At the ML-HSE06 level, the (110) facet of Hg3CuO4 in #14 (from the bulk band edges) shows an E_vac − E_VBM of 6.41 eV.
At the ML-r²SCAN+rVV10 level, a-Ga18Ge39Te43 (remark: a learned potential made the glass) shows a per-atom formation energy of -0.04 eV atom⁻¹.
At the ML-r²SCAN+rVV10 level, Cd2GaSbS2 in P3m1 shows a ΔEf of -0.56 eV atom⁻¹.
At the ML-r²SCAN+rVV10 level, the (011) facet of SnTlCaBr7 in #2 shows an E_surf of 0.16 J m⁻².
At the ML-HSE06 + spin-orbit coupling level, Si0.78125Ge0.21875/Si0.96875Ge0.03125 on Si0.28125Ge0.59375Sn0.125(001) (remark: this method failed a lab check) shows a conduction band offset Ec(Si0.96875Ge0.03125) − Ec(Si0.78125Ge0.21875) of -0.13 eV.
At the ML-r2SCAN level, the (10-1) facet of Pr2Te4O11 in #15 (remark: 4f levels left out) shows an E_vac − E_VBM of 6.11 eV.
At the ML-r2SCAN level, a CuGa2 contact to Si(001), with segregated Te shows an interfacial energy of 0.85 J m⁻².
According to ML-r²SCAN+U, Mn3CoNa2O8 in #12 (at 300 kelvin) has an isotopically pure κph of 15.0 W m-1 K-1.